A fitted model's guesses for known or invented materials (not calculations).

Crystal; Space group; System; Method; Remark; Result
CaWO4; I41/a; N on O's site; ML-hybrid DFT (HSE06); further charges may be stable; transition level above valence band (0/-1) 2.31 eV
RhLi5N4; P4/m, No. 83; -; ML-DFT (r2SCAN); -; plasma frequency 2.81 eV
La4Ba3O9; R3, No. 146; (01-12) slab, from the bulk band edges; ML-hybrid DFT (HSE06); -; ionization energy 4.37 eV
Al2Mg; Pnnm, No. 58; -; ML-r²SCAN+rVV10, from the Fermi surface; -; mean plasma frequency 7.91 eV